1. MgI₉Bi₂ [P4/mmm]: ML-r2SCAN plasma frequency ω_p 2.12 eV
2. Bi₁₂Sb₈Te₂₅Se₅ [Cm]: ML-HSE06 predicted band-gap energy 0.62 eV
3. AlN [F-43m], Co on Al's site: an ML model of the study of a defect (r²SCAN, against HSE06's band edges) (remark: further charges may be stable) defect formation energy (DFE) with E_F at the center of the band gap, under defect-favoring growth conditions 2.38 eV
4. InGaAsP [R3m]: ML-HSE06 electronic contribution to the dielectric constant 10.5